Rough figures, taken from calculations and perturbed at random

bulk 2H-WSe2, Co_i, q = 0, unpaired electrons: 1 | approximate r2SCAN (remark: At the lowest form or the saddle a carrier is only weakly bound, and spreads over much of the supercell) | migration barrier (within the (0 0 1) plane): 1.18 eV